ML estimates for real and hypothetical materials:

PdSbBiO6 (space group P3112) | ML-r2SCAN and PBEsol+U | Δn: 0.157
Cu4P3Se4 (space group P-1) | ML-r2SCAN, of the electrons alone, at long wavelengths | Δn: 0.381
Nd2AlAs3 (space group C2/c) | ML-r2SCAN meta-GGA | Δn: 0.174
Mg2Cd2NiO5 (space group I4/mmm) | ML-HSE06 hybrid DFT | Δn: 0.028
CsTiF5 (space group Pnma) | ML-HSE06 hybrid DFT | Δn: 0.024
Sr3Al3NbGe2O14 (space group P321) | ML-r2SCANh, of the electrons alone, at long wavelengths | Δn: 0.045
LiCaF3 (space group Pm-3m) | ML-HSE06 hybrid DFT | Δn: 0.001
Rb2Y4Co3Cu7Pt3S21 (space group Imm2) | ML-HSE06, on the structure from r2SCAN+rVV10, of the electrons alone, at long wavelengths | Δn: 0.299
Sr2InAlS5 (space group P-1) | ML-HSE06 hybrid DFT | Δn: 0.067
Ba2NbN3 (space group C2/c) | ML-HSE06 hybrid DFT | Δn: 0.089
Yb8YGaB6O20 (space group P-1) | ML-HSE06 hybrid DFT | Δn: 0.055
Sr3LaNi2W2O12 (space group P1) | ML-HSE06 hybrid DFT | Δn: 0.047